- tetragonal barium titanate (110) covered by neodymium hexaboride (111): ML-r²SCAN+rVV10 (remark: this method failed a lab check) work of separation 1.3 J/m²
- Rb$_{2}$NiGeMoCl$_{9}$ (space group No. 12): ML-r²SCAN+U+rVV10 hole mass 3 m_e